Surrogate-model predictions

Q: What does ML-predicted HSE06 give for Al replacing Si paired with Co replacing Si in 3C-silicon carbide (F-43m, cubic)?
A: The complex binding energy ((Al_Si-Co_Si)′′ formed from Al_Si′ + Co_Si′, isolated defects minus complex) is -0.48 eV.

Q: What does ML-predicted HSE06 give for Ca replacing Al paired with S replacing O in alpha-alumina?
A: The complex binding energy ((Ca_Al-S_O)••• formed from Ca_Al• + S_O••, isolated defects minus complex) is 3.21 eV.